This document contains no calculations or measurements, only machine-learned estimates of what each named method would give. Some random noise has been added.

Using estimated r2SCAN, we find that the dopant segregation energy (positive if the dopant prefers the semiconductor interior to every interface site) for substitutional Mg at the plane of contact between TaGe2 and Si(001) (remark: an idealized interface) is -2.4 eV.
Turning to Mn at a site normally held by Si directly beside substitutional N on the O site in HfSiO4, the estimated HSE06 pair binding strength (energy by which the neutral pair lies below its separate neutral constituents) amounts to 2.3 eV.
This section concerns a vacant site bordered by one Sb in substitutional positions in silicon with Ta at an interstitial site attached (remark: all defects neutral), whose interstitial-to-cluster binding energy in estimated HSE06 is 2.7 eV.
Applied to one O atom in an interstitial position and Nb on the Ge sublattice on neighbouring sites in germanium, estimated HSE06 gives the neutral-state binding energy as 1.8 eV.
Using estimated r2SCAN, we find that the work of separation after relaxation for the Cr(110)/VSi-ended V3Si(001) (A15 structure) interface after the addition of B at a coverage of 0.92 ML (remark: not checked against measurements) is about 4.72 J/m2.
At the estimated HSE06 level, the pair stabilization energy (energy saved by combining two neutral defects into a neutral complex) for an interstitial Al atom and the Bi_Ge substitutional defect side by side in SiGe, ordered as zinc blende (the real alloy is random) is 0.00 eV.
For reference, the estimated r2SCAN interface segregation energy (referenced to the dopant inside the semiconductor, negative if the best interface site attracts it) for Al at an interstitial site at the interface that Ge(111) forms with Mo (bcc) (remark: an idealized interface) is about -3.0 eV.
In the estimated HSE06 description of the first-neighbour pair formed by the Pd interstitial and Si at a site normally held by O in bixbyite Sc2O3, the neutral binding energy (referenced to the two isolated neutral defects, positive if pairing is favoured) is 4.2 eV.
Note on the Te-on-P substitution paired with O substituting for P at nearest-neighbour distance in GaP (F-43m): binding energy (separated minus paired, all defects neutral) with estimated HSE06 is 0.5 eV.
The entry for a vacant site bordered by one Ga and two In in substitutional positions in Si (Fd-3m) (remark: all defects neutral) records the estimated HSE06 total cluster binding energy as about 4.8 eV.
